Estimated by a model fitted to DFT

At the estimated r²SCAN+rVV10 level, WC(10-10)/V(100) shows a work of separation per unit area of 5.55 J/m².